Compound & Functional & Remark & Work of interfacial separation [J/m2] \\
\hline
HfRu(100) (Pm3̄m) on a Sr₂Nb₂O₇(010) (Cmc2₁) substrate & ML-r²SCAN+rVV10 & this method failed a lab check & 1.91 \\